Surrogate-model predictions

ML-estimated r2SCAN+rVV10 gives cubic YPd3(100)/cubic Al(100) an ideal work of separation of 4.9 J/m^2.

ML-estimated r2SCAN+rVV10 predicts that orthorhombic NiSi(001)/orthorhombic Ba2ZnAs2(010) (remark: this method failed a lab check: work of separation) has an ideal work of separation of 1.27 J/m^2.

ML-estimated r2SCAN+rVV10 predicts that Al(001) on Nb2C(01−12) (anti-CdI2 structure) (remark: this method has passed no lab check, and failed one on pairs that react) has an ideal work of separation of 3.15 J/m^2.

ML-estimated r2SCAN+rVV10 gives cubic Ir3Ge7(110)/hexagonal V2GaC(0001) an ideal work of separation of 4.12 J/m^2.

ML-estimated r2SCAN+rVV10 predicts that hexagonal ThNi2(10-10)/tetragonal Ba2PbO4(110) (remark: this method failed a lab check: work of separation) has an ideal work of separation of 3.12 J/m^2.

ML-estimated r2SCAN+rVV10 gives cubic Ca3BiN(110)/cubic KMgF3(110) an ideal work of separation of 0.59 J/m^2.

ML-estimated r2SCAN+rVV10 gives P63/mmc Co(10-10) on C2221 BaNb2O6(010) (remark: this method failed a lab check: work of separation) an ideal work of separation of 0.98 J/m^2.

ML-estimated r2SCAN+rVV10 gives cubic AuZn(110)/cubic C(110) (remark: this method failed a lab check: work of separation) an ideal work of separation of 2.09 J/m^2.

ML-estimated r2SCAN+rVV10 predicts that hexagonal TaB2(10-11)/orthorhombic Cu2GeTe3(010) has an ideal work of separation of 1.36 J/m^2.

ML-estimated r2SCAN+rVV10 gives tetragonal TiGa3(112)/cubic Bi2Ir2O7(100) an ideal work of separation of 2.78 J/m^2.

ML-estimated r2SCAN+rVV10 predicts that P-6m2 MoC(11-20) on P21/c Pt5Se4(001) has an ideal work of separation of 2.27 J/m^2.

ML-estimated r2SCAN+rVV10 predicts that I4/mcm Hf2Ge(101) on Pmc21 AlGaN2(100) [wurtzite (11-20)] (remark: this method failed a lab check: work of separation) has an ideal work of separation of 2.49 J/m^2.